SrSn2Ga2 in P4/nmm / ML-r²SCAN / resistivity at 300 K: 26.4 μΩ cm
InNi2Zn in Fm-3m / ML-PBEsol + spin-orbit coupling / resistivity at 300 K: 8.9 μΩ cm
intermetallic Co16Pd7Rh in Pa-3 / ML-r²SCAN / resistivity at 300 K: 7.1 μΩ cm
YCo4Si8 (yttrium cobalt silicide) in I4/mmm / ML-GGA-PBEsol / resistivity at 300 K: 25.0 μΩ cm
intermetallic YFe2 in Fd-3m / ML-GGA-PBEsol / resistivity at 300 K: 32.2 μΩ cm
V2CN in R-3m / ML-GGA-PBEsol / resistivity at 300 K: 25.4 μΩ cm
Zn3Co3Si6Rh5 in Fm-3m / ML-r²SCAN / resistivity at 300 K: 28.3 μΩ cm
Hf2Nb2N3 (hafnium niobium nitride) in C2/m / ML-r²SCAN / resistivity at 300 K: 36.3 μΩ cm
intermetallic ScAl2 in I4/mmm / ML-r²SCAN / resistivity at 300 K: 11.6 μΩ cm
intermetallic Sc3SnIn2 in P2 / ML-r²SCAN / resistivity at 300 K: 41.8 μΩ cm
SrC3 in P63/mmc / ML-r²SCAN / resistivity at 300 K: 16.5 μΩ cm
Th3Ta4CoB5 (thorium tantalum cobalt boride) in Immm / ML-r²SCAN / resistivity at 300 K: 50 μΩ cm